Surrogate-model predictions for materials that may not exist

At the ML-DFT-r2SCAN level, Ti$_3$Ca$_6$Ba$_2$SiO$_{16}$ in P2$_1$, no. 4 shows a conduction-band effective mass of 2.62 m_0. According to ML-r2SCAN+rVV10 with HSE06 band edges, hexagonal CdSe(10$\bar{1}$0) on top of tetragonal Ga$_2$AsP(112) [zincblende (110)], lattice match 3 has a valence band offset (CdSe relative to Ga$_2$AsP) of -0.68 eV.